None of the values below was calculated or measured; each is a machine-learned estimate of what the named method would yield. Some random noise has been added.

With the ML-predicted HSE06 functional, the pair dissociation energy (energy needed to split the neutral pair into isolated neutral defects) for a defect pair in Si (Fd-3m) with a single Na interstitial next to one Hf atom in an interstitial position works out to 0.84 eV.
For a system consisting of a substitutional Y atom next to Sc at an interstitial site in Si, the ML-predicted HSE06 pair binding energy (neutral charge states, negative if unbound) is about 2.79 eV.
Estimated neutral-pair binding energy (positive when the pair is more stable than its separate neutral parts) for Zr substituting for Ge adjacent to substitutional Bi in Ge (ML-predicted HSE06): 1.5 eV.
For reference, the ML-predicted HSE06 pair binding energy for a single C atom replacing Ge and Pd on the Si sublattice in adjacent positions in the SiGe, ordered as zinc blende (the real alloy is random) lattice (remark: all defects neutral) is 0.8 eV.
The neutral complex binding energy for the nearest-neighbour configuration of one Pt atom in an interstitial position and Sc at a site normally held by Si in silicon, according to ML-predicted HSE06, is 3.3 eV.
For the neutral-state binding energy of the first-neighbour pair formed by Al at an interstitial site and the La-on-Ge substitution in Ge (Fd-3m), ML-predicted HSE06 yields 2.29 eV.
The table lists the ML-predicted HSE06 interstitial binding energy (relative to the existing neutral cluster and a distant neutral interstitial, positive if bound) for the defect in germanium made by adding the Ag interstitial to a single Sn4V defect as 1.8 eV.
If you need the neutral-interstitial binding energy for the Ni_i defect bound to the vacancy-dopant cluster P3V in Ge (Fd-3m), ML-predicted HSE06 gives 3.4 eV.
For the binding energy of Si containing Y on a host lattice site and N substituting for Si as nearest neighbours (remark: all defects neutral), ML-predicted HSE06 yields about 3.2 eV.
The ML-predicted HSE06 result for the defect-defect binding energy of a complex of a single Ni interstitial and an interstitial Hf atom at nearest-neighbour separation in SiGe, ordered as zinc blende (the real alloy is random) (remark: all defects neutral) is 1.04 eV.
According to ML-predicted HSE06, the defect binding energy (pair and separate parts all uncharged, positive means bound) for the Ag interstitial with Co substituting for Si as its nearest neighbour in Si (Fd-3m) equals 1.5 eV.
This section concerns an interstitial Ti atom attached to a vacancy with three Ga on neighbouring lattice sites in Ge (Fd-3m) (remark: all defects neutral), whose binding energy of the added interstitial in ML-predicted HSE06 is about 2.36 eV.
Question: For the W_Si substitutional defect and one Nb atom in place of a host Ge atom side by side in SiGe, ordered as zinc blende (the real alloy is random) (remark: all defects neutral), what is the pairwise binding energy in ML-predicted HSE06? Answer: 2.05 eV.
